Approximate values: calculated results with some random noise added.

With approximate DFT-r2SCAN, the E_m (3D) for Sb_i migration in zinc telluride (ZnTe) (F-43m, zinc-blende, -1 charge state) (remark: The final single points moved r2SCAN's barrier by +0.14 eV, so it depends on the k-points, or on which electronic state a run finds) is about 0.48 eV.
Going by approximate DFT-r2SCAN, the migration energy barrier along the [0 0 1] direction for Mg migration by the interstitial mechanism in TiO2 (P42/mnm, rutile, charge +2) should be 0.92 eV.
Using approximate DFT-HSE06, we find that the charge-state transition level (2+/1+) under the CBM for C on O's site next to Ca on Hf's site in monoclinic HfO2 (P21/c) (remark: the host may rearrange around C_O–Ca_Hf(+1)) is about 2.95 eV.
The approximate DFT-HSE06 data give the E_b (neutral defects, isolated defects minus complex) for the (N_Se + N_Se) complex in 2H-tungsten diselenide as about -0.3 eV.
With the approximate DFT-HSE06 functional, the E_b (neutral defects, isolated defects minus complex) for the (Ge_Al + N_O) complex in corundum (alumina) works out to 4.85 eV.
For the valence band step from MgPSe3 to WSe2 for MgPSe3/WSe2 bilayer (remark: this method failed a lab check: barrier for holes), the approximate r²SCAN+rVV10 with HSE06 band edges value is 1.7 eV.
Within approximate DFT-HSE06, the E_b (neutral defects, isolated defects minus complex) for the (La_Hf + La_Zr) complex in HZO (HfZrO4) (Pc, atomically ordered alloy) comes to 0.97 eV.
The E_b (V_Mo²⁻ + V_S¹⁻ → (V_Mo–V_S)³⁻, isolated defects minus complex) obtained with approximate DFT-r2SCAN for a vacancy of Mo next to a vacancy of S in 2H-MoS2 (P63/mmc) (remark: v_Mo–v_S(-3) may not be converged) is about 1.59 eV.
The E_b (neutral defects, isolated defects minus complex) obtained with approximate DFT-HSE06 for the (B_Ga + Li_i) complex in wurtzite gallium nitride is 0.37 eV.
The approximate DFT-r2SCAN value of the work of separation with slabs frozen at the interface geometry for a BiPt gate electrode on Al2O3 (remark: a learned potential made the glass) is 0.1 J m-2.
